ML estimates for materials that may not exist:

Compound  Method  Remark  n-type barrier height [eV]
Pnma Ru4Si3(010) on Pm-3m SrTiO3(100)  ML-r2SCAN+rVV10 with HSE06 band edges  this method failed a lab check  0.38
cubic TaN(100)/trigonal SnS2(0001) interface  ML-r2SCAN+rVV10 with HSE06 band edges  this method failed a lab check  0.52